Estimates for ideal, clean interfaces

compound; functional; remark; work of separation [J/m²]
Pnma Ru4Si3 (001) on a Fm-3m YB12 (100) substrate; surrogate r²SCAN+rVV10; -; 3.85
Pmmn CuTe(001) on Fm-3m Co2FeAl(110); surrogate r²SCAN+rVV10; -; 1.33
I-42d CdGeAs2 (100) on a R-3 CaSnO3 (01-12) substrate; surrogate r²SCAN+rVV10; -; 1.24
Pnma Fe3C (010) on a P63/mmc Ti2AlN (0001) substrate; surrogate r²SCAN+rVV10; -; 4.92
Pm-3m TmIn3 (110) on a P42/mnm ZnF2 (100) substrate; surrogate r²SCAN+rVV10; this method failed a lab check: work of separation; 1.63
P-3m1 ZrTe2 (0001) on an I41/amd ZrSiO4 (100) substrate; surrogate r²SCAN+rVV10; this method failed a lab check: work of separation; 0.28
Pm-3m NdHg (111) on a P63/mmc NbSe2 (0001) substrate; surrogate r²SCAN+rVV10; -; 1.91
P63/mmc Hf (10-11) on a R-3m Al4C3 (0001) substrate; surrogate r²SCAN+rVV10; this method failed a lab check: work of separation; 2.72
Fm-3m CsF(100) on Fm-3m CsH(100); surrogate r²SCAN+rVV10; -; 0.17
I4/mmm KAgO (110) on an I-42d CaGeN2 (100) substrate; surrogate r²SCAN+rVV10; -; 0.81
P63/mmc MoSe2(0001) on Fm-3m Ar(100); surrogate r²SCAN+rVV10; -; 0.15
Fd-3m LaRu2 (111) on a F-43m YPtSb (100) substrate; surrogate r²SCAN+rVV10; this method failed a lab check: work of separation; 2.21